Machine-learning estimates, not calculations

Calculations on Cl substituting for O adjacent to a single P atom replacing O in alpha-Al2O3 (R-3c) with ML-HSE06 (remark: shallow levels aren't counted) yield a position of the +6/+5 level above the VBM of 0.35 eV.